Learned estimates of DFT results for real and hypothetical materials (not first-principles results).

With an ML model of the study of a defect (r2SCAN+rVV10, against HSE06's band edges), we obtain for phosphorus on the selenium site (P_Se) in Mg₂CdSeS₂ (space group No. 36) (remark: further charges may be stable) a defect's formation energy in mid-gap, under the growth that favours it of 1.3 eV.
With ML-DFT (r2SCAN), we obtain for Ti₄ZrPd₃ (space group No. 156) an estimated band gap of 0.0 eV.
With ML-r2SCAN with HSE06 band edges, we obtain for a titanium-on-gadolinium antisite (Ti_Gd) in CaGd₂TiO₆ (space group No. 146) (at the allowed chemical potentials that minimize its formation energy) (remark: further charges may be stable) a formation energy with Fermi level in mid gap of -0.7 eV.
With ML-hybrid DFT (HSE06), we obtain for lithium on the calcium site (Li_Ca) in CaY₂S₄ (space group No. 62) (remark: further charges may be stable) a transition level above valence band (+1/0) of 0.2 eV.